Estimates for ideal, clean interfaces

Within estimated r²SCAN+rVV10, LaSn3 (100)/CoPt (101) is found to have a W_sep of 2.81 J m⁻².

Within estimated r²SCAN+rVV10, CuS2 (110)/ThNiSn (110) (remark: this method failed a lab check: work of separation) is found to have a W_sep of 2.92 J m⁻².

Within estimated r²SCAN+rVV10, MoB (001)/Ca3VN3 (001) (remark: this method failed a lab check: work of separation) is found to have a W_sep of 2.36 J m⁻².

Within estimated r²SCAN+rVV10, TaTe2 (20-1)/LaFeO3 (110) (remark: this method failed a lab check: work of separation) is found to have a W_sep of 0.55 J m⁻².

NbSb2 (001)/Ir3Si (001) was studied in estimated r²SCAN+rVV10, where its W_sep equals 4.46 J m⁻².

Ti6O (0001)/Ni3B (010) was studied in estimated r²SCAN+rVV10, where its W_sep equals 5.8 J m⁻².

Within estimated r²SCAN+rVV10, Pt (111) bonded to NaCl (001) (remark: this method failed a lab check: a work of adhesion's change between two substrates) is found to have a W_sep of 0.54 J m⁻².

Within estimated r²SCAN+rVV10, ZrB12 (110)/Gd2Sn2O7 (110) (remark: this method failed a lab check: work of separation) is found to have a W_sep of 1.97 J m⁻².

P4/mmm MnIr(110) on R-3m B6O(01-12) was studied in estimated r²SCAN+rVV10 (remark: this method failed a lab check: work of separation), where its W_sep equals 3.63 J m⁻².

InN (11-20)/LaCuO2 (01-12) was studied in estimated r²SCAN+rVV10, where its W_sep equals 1.04 J m⁻².

Na (110)/Nb3Au (110) was studied in estimated r²SCAN+rVV10, where its W_sep equals 1.39 J m⁻².

TaNi2 (001)/ErSb (100) was studied in estimated r²SCAN+rVV10, where its W_sep equals 2.78 J m⁻².

Within estimated r²SCAN+rVV10, NbP (001)/Ge2ON2 (110) (remark: this method failed a lab check: work of separation) is found to have a W_sep of 3.09 J m⁻².

Within estimated r²SCAN+rVV10, Fm-3m PrH2(111) on Pnma GdAlO3(110) (remark: this method failed a lab check: work of separation) is found to have a W_sep of 1.38 J m⁻².

Within estimated r²SCAN+rVV10, Co2MnGa (110)/Ir2P (110) is found to have a W_sep of 4.47 J m⁻².

Within estimated r²SCAN+rVV10, Sn (100)/Nb2C (100) is found to have a W_sep of 2.88 J m⁻².

NbP (101)/SrS2 (112) was studied in estimated r²SCAN+rVV10 (remark: this method failed a lab check: work of separation), where its W_sep equals 1.75 J m⁻².

I4/mmm Ba2ZnN2(001) on Fm-3m NaBr(100) was studied in estimated r²SCAN+rVV10, where its W_sep equals 0.54 J m⁻².

Within estimated r²SCAN+rVV10, Ir2Si (010)/Sr2SnS4 (100) (remark: this method failed a lab check: work of separation) is found to have a W_sep of 0.86 J m⁻².

Within estimated r²SCAN+rVV10, cubic GeTe (100)/RbF (100) is found to have a W_sep of 0.22 J m⁻².

Within estimated r²SCAN+rVV10, NiSi2 (110)/ErMg (100) is found to have a W_sep of 3.34 J m⁻².

Within estimated r²SCAN+rVV10, Fm-3m MnSe(100) on P-3m1 Er2O2Se(01-11) is found to have a W_sep of 1 J m⁻².

Within estimated r²SCAN+rVV10, SrNbO3 (100)/TaSi2 (10-10) is found to have a W_sep of 2.42 J m⁻².

La (111) bonded to Ru-terminated RuSi (111) was studied in estimated r²SCAN+rVV10 (remark: this method has passed no lab check, and failed one on pairs that react), where its W_sep equals 3.63 J m⁻².